These calculated values have been blurred a little, so none is exact

{"compound": "ordered Hf0.5Zr0.5O2", "space_group": "#7", "system": "Zr vacancy next to a Ta-for-Hf substitution, an ordered alloy", "method": "approximate HSE06", "remark": "some electrons of Ta_Hf–v_Zr(-7) may be the host's own; Ta_Hf–v_Zr(-7) may not be converged; Ta_Hf–v_Zr can rearrange into a lower defect", "transition level above valence band (-4/-7) [eV]": 5.2}
{"compound": "4H-carborundum", "system": "H interstitial next to a Mg-for-Si substitution", "method": "approximate HSE06", "transition level above valence band (+1/0) [eV]": -0.37}
{"compound": "beta-gallia", "space_group": "#12", "system": "O self-interstitial next to an Al-for-Ga substitution", "method": "approximate HSE06", "remark": "the host may rearrange around Al_Ga–O_i(+2)", "transition level above valence band (+2/+1) [eV]": -0.09}
{"compound": "monoclinic hafnium dioxide", "system": "Si-for-Hf substitution next to an In-for-Hf substitution", "method": "approximate HSE06", "transition level above valence band (0/-1) [eV]": 1.26}